Machine-learning estimates, not calculations

TaB2(10-12) covered by Nb2B3(010) by ML-predicted r2SCAN+rVV10 => separation work 5.35 J/m²
Fm-3m Cu(100) on Pm-3m KZnF3(100) by ML-predicted r2SCAN+rVV10 (remark: this method failed a lab check: work of separation) => separation work 0.94 J/m²